Estimates for ideal, clean interfaces

crystal & functional & remark & result \\
\hline
tetragonal FePt (100)/monoclinic LaVO$_{4}$ (010) interface & ML-estimated r2SCAN+rVV10 & this method failed a lab check: work of separation & work of separation (WoS) 1.2 J/m^2 \\
Ti (0001) on CaCO$_{3}$ (10$\bar{1}$4) & ML-estimated r2SCAN+rVV10 & this method failed a lab check: a work of adhesion's change between two substrates & interfacial cleavage energy 1.2 J/m^2 \\
orthorhombic Nb$_{2}$B$_{3}$ (010)/rhombohedral Ti$_{5}$Al$_{2}$C$_{3}$ (0001) interface & ML-estimated r2SCAN+rVV10 & - & work of separation (WoS) 4 J/m^2 \\
cubic Pd$_{3}$Sn (111)/trigonal CaMg$_{2}$Sb$_{2}$ (0001) interface & ML-estimated r2SCAN+rVV10 & this method failed a lab check: work of separation & work of separation (WoS) 1.4 J/m^2 \\
P63/mmc TaS2(0001) on Fm-3m SnTe(100) & ML-estimated r2SCAN+rVV10 & this method failed a lab check: work of separation & work of separation (WoS) 0.6 J/m^2 \\
TiSi$_{2}$ (010) (Cmcm)/cubic V$_{3}$Si (100) interface & ML-estimated r2SCAN+rVV10 & - & work of separation (WoS) 3.9 J/m^2 \\
cubic K$_{2}$SnCl$_{6}$ (100)/cubic SrO (100) interface & ML-estimated r2SCAN+rVV10 & - & work of separation (WoS) 0.3 J/m^2 \\
Pm-3m TiIr3(100) on R-3m B6O(10-11) & ML-estimated r2SCAN+rVV10 & this method failed a lab check: work of separation & work of separation (WoS) 4.1 J/m^2 \\
trigonal BaZnO$_{2}$ (10$\bar{1}$2)/monoclinic Ga$_{2}$O$_{3}$ (100) interface & ML-estimated r2SCAN+rVV10 & - & work of separation (WoS) 1.1 J/m^2 \\
Cmcm Sr2Ta2O7(010) on P4mm BaTiO3(100) & ML-estimated r2SCAN+rVV10 & - & work of separation (WoS) 1.4 J/m^2 \\
cubic NdCd (111)/rhombohedral Cs$_{2}$O (0001) interface & ML-estimated r2SCAN+rVV10 & this method failed a lab check: work of separation & work of separation (WoS) 0.6 J/m^2 \\
P6/mmm TiB2(0001) on P42/mnm RuO2(101) & ML-estimated r2SCAN+rVV10 & - & work of separation (WoS) 6.1 J/m^2 \\
cubic Mo$_{3}$Ge (111)/cubic PdGa (111) interface & ML-estimated r2SCAN+rVV10 & - & work of separation (WoS) 4.2 J/m^2 \\
tetragonal MgGeAs$_{2}$ (110)/rhombohedral RbHoO$_{2}$ (10$\bar{1}$1) interface & ML-estimated r2SCAN+rVV10 & - & work of separation (WoS) 1 J/m^2 \\
Y (0001) on KBr (110) & ML-estimated r2SCAN+rVV10 & this method failed a lab check: a work of adhesion's change between two substrates & interfacial cleavage energy 0.6 J/m^2 \\
P63/mmc Co(10-10) on Pm-3m LaZn(110) & ML-estimated r2SCAN+rVV10 & - & work of separation (WoS) 3.2 J/m^2 \\
cubic Cr (110)/cubic NbO (110) interface & ML-estimated r2SCAN+rVV10 & - & work of separation (WoS) 2.2 J/m^2 \\
tetragonal Sr$_{2}$ZnN$_{2}$ (001)/tetragonal BaWO$_{4}$ (001) interface & ML-estimated r2SCAN+rVV10 & - & work of separation (WoS) 0.8 J/m^2 \\
Pb(001) on GeO2(0001) (quartz structure) & ML-estimated r2SCAN+rVV10 & this method failed a lab check: a work of adhesion's change between two substrates & interfacial cleavage energy 0.4 J/m^2 \\
Fm-3m Cu(100) on I-43d Bi4Si3O12(110) & ML-estimated r2SCAN+rVV10 & this method failed a lab check: work of separation & work of separation (WoS) 0.9 J/m^2 \\
R-3m CuRhO2(10-14) on I-42m Cu2CdSnTe4(101) & ML-estimated r2SCAN+rVV10 & - & work of separation (WoS) 1.2 J/m^2 \\
cubic Ir (110)/rhombohedral Fe$_{2}$O$_{3}$ (01$\bar{1}$2) interface & ML-estimated r2SCAN+rVV10 & this method failed a lab check: work of separation & work of separation (WoS) 2.3 J/m^2 \\
orthorhombic Nb$_{5}$B$_{6}$ (010)/tetragonal TaAs (101) interface & ML-estimated r2SCAN+rVV10 & - & work of separation (WoS) 3.9 J/m^2 \\
tetragonal Hf$_{2}$Si (101)/hexagonal Nb$_{2}$AlC (0001) interface & ML-estimated r2SCAN+rVV10 & - & work of separation (WoS) 4.1 J/m^2 \\
cubic Ag (111)/tetragonal Ca$_{4}$As$_{2}$O (001) interface & ML-estimated r2SCAN+rVV10 & this method failed a lab check: work of separation & work of separation (WoS) 1 J/m^2 \\
F-43m LiAlSi(110) on F-43m ZnTe(110) & ML-estimated r2SCAN+rVV10 & - & work of separation (WoS) 1.3 J/m^2 \\
hexagonal Ti$_{2}$GaN (0001)/trigonal Ag$_{2}$F (10$\bar{1}$0) interface & ML-estimated r2SCAN+rVV10 & - & work of separation (WoS) 4.2 J/m^2 \\
cubic LaTe (100)/hexagonal Ti$_{2}$AlN (10$\bar{1}$0) interface & ML-estimated r2SCAN+rVV10 & - & work of separation (WoS) 1 J/m^2 \\
cubic NdCd (100)/cubic Mg$_{2}$Ge (111) interface & ML-estimated r2SCAN+rVV10 & this method failed a lab check: work of separation & work of separation (WoS) 1.5 J/m^2 \\
hexagonal WC (11$\bar{2}$0)/cubic Rb$_{3}$AuO (110) interface & ML-estimated r2SCAN+rVV10 & this method failed a lab check: work of separation & work of separation (WoS) 1 J/m^2 \\
Ti(0001) on Na2O(111) (antifluorite structure) & ML-estimated r2SCAN+rVV10 & this method failed a lab check: a work of adhesion's change between two substrates & interfacial cleavage energy 1 J/m^2 \\
cubic Pd$_{3}$Sn (100)/tetragonal CdZnTe$_{2}$ (001) [zincblende (100)] interface & ML-estimated r2SCAN+rVV10 & this method failed a lab check: work of separation & work of separation (WoS) 1.7 J/m^2 \\